ML-r²SCAN predicts that Ge in Co at 850 K has a Gibbs free energy of grain boundary segregation of -0.32 eV.
ML-r²SCAN gives Mg4Nb2O12W [R-3] a total (electronic + ionic) dielectric constant of 34.1.
ML-HSE06 gives the (011) surface of Dy2FeO14S2Te2 [P-1] (from the bulk band edges) (remark: 4f levels left out) an E_vac − E_VBM of 6.53 eV.
ML-r²SCAN gives AlMo on top of a-SiO2 (remark: a learned potential made the glass; this method failed a lab check) an eWF of 3.97 eV.
ML-r²SCAN predicts that MgS8Ti4 [F-43m] has an estimated E_gap of 0.00 eV.
an ML model of a dielectric-dependent hybrid with spin–orbit coupling gives the Ba0.5Pb0.5SnO3/CaTi0.75Ge0.25O3 interface on a (001) KNbO3 substrate (remark: this method failed a lab check) a valence band discontinuity ΔE_v (positive if higher in Ba0.5Pb0.5SnO3) of 0.16 eV.
ML-r²SCAN predicts that Nb3Te4 [R-3] has an enthalpy of formation of -0.51 eV per atom.
ML-r2SCAN+D4 predicts that Nb2Te5 [P21/m] has a B_0 of 32.1 GPa.
ML-r²SCAN gives AuFe3La2Mn4 [P-4m2] a G of 30.6 GPa.
ML-r2SCAN with HSE06 band edges predicts that Li on Sr's site in SrGa2Ge2O8 [P21/c] (in the growth that favours it most) (remark: further charges may be stable) has a formation energy with the Fermi level at midgap of 2.12 eV.
ML-r²SCAN gives Tb2YP9O27 [P-3] an ion-clamped dielectric constant of 2.57.
an ML model of the study of adsorption in HSE06+D4 (starting from r2SCAN+rVV10's structures) gives the (310) surface of Al2HfN3 [Cmc21] a ΔE_ads(CO) at the HSE06-D4 level of -1.92 eV.
ML-r2SCAN+rVV10 with HSE06 band edges gives the zinc (0001)–platinum diselenide monolayer interface (remark: this method failed a lab check) an n-type Schottky barrier height of 0.61 eV.
ML-r²SCAN gives the Cr_Rh + Rh_Cr antisite pair in CrRh [Pm-3m] (charge: 0) a formation energy of a close antisite pair of 0.88 eV.
ML-r²SCAN predicts that InYZn6 [Pmm2] has an estimated E_gap of 0.00 eV.
ML-r²SCAN predicts that Co3O8TaTi2 [C2/m] has an enthalpy of formation of -2.32 eV per atom.
ML-r²SCAN gives the (001) surface of TaS4 [P4/mcc] an energy of nitrogen adsorption with the regularized-restored SCAN (r²SCAN) functional of 1.45 eV.
ML-r2SCAN+rVV10 with HSE06 band edges predicts that Cmcm SrSn(010) on P63/mmc NdSF(0001) (remark: this method failed a lab check; 4f levels left out) has an n-type Schottky barrier height of -0.23 eV.
ML-r2SCAN+rVV10 gives a-Ta18.5Te11.8O69.7 (remark: a learned potential made the glass) an E_form of -2.34 eV per atom.
ML-r²SCAN predicts that a-SiB:H (34 at.% Si, 60 at.% B and 6 at.% H, density 2.107 g/cm³) (remark: a learned potential made the glass) has a static dielectric constant of 17.6.
ML-r2SCAN+rVV10 on a learned potential's paths predicts that Se interstitial migration in ordered Cd0.5Zn0.5Se0.5S0.5 [Pca21] (ion charge: 2, path: the easiest) has an E_m of 0.42 eV.
ML-r2SCAN+rVV10 gives a stack of two Bi2TeS2 monolayers (remark: this method failed a lab check) a work of adhesion of 0.278 J/m^2.
ML-r²SCAN gives BaRuSn4 [I4/mcm] a bare plasma frequency ω_pl of 2.01 eV.
ML-r2SCAN+rVV10 gives the nickel (111)–germanium selenide monolayer interface a W_ad (unrelaxed) of 2.09 J/m^2.
ML-r2SCAN+rVV10 gives C34H28CoN2O8P2 [C2] a G of 6.2 GPa.
ML-r2SCAN+rVV10 with HSE06 band edges gives Cd(0001) on InTaO4(−111) (wolframite structure) an n-type Schottky barrier height of 1.79 eV.
ML-r²SCAN predicts that CaCr2As2 [I4/mmm] (remark: without LO-TO splitting) has a maximum zone-center phonon frequency (no LO-TO splitting) of 265 cm⁻¹.
ML-r2SCAN+rVV10 with HSE06 band edges predicts that the monoclinic lanthanum oxyorthosilicate (100)/tetragonal hafnium oxide (101) heterojunction, lattice match 2 has a valence band discontinuity ΔE_v (positive if higher in La2SiO5) of 0.51 eV.
ML-r2SCAN+rVV10 with HSE06 band edges gives cadmium (0001) on a quartz-structured germanium dioxide (0001) substrate an n-type Schottky barrier height of 0.18 eV.
ML-r²SCAN gives CoYbZn5 [P4/mmm] an intrinsic resistivity at 300 K of 22.5 μΩ cm.
ML-r²SCAN predicts that Fe2Te4Y [Pma2] has a G of 14.8 GPa.
an ML model of a dielectric-dependent hybrid with spin–orbit coupling gives β-AlIn0.25Ga0.75O3/β-Ga2O3 on β-AlIn0.5Ga0.5O3(001) (remark: this method failed a lab check) a valence band discontinuity ΔE_v (positive if higher in β-AlIn0.25Ga0.75O3) of -0.15 eV.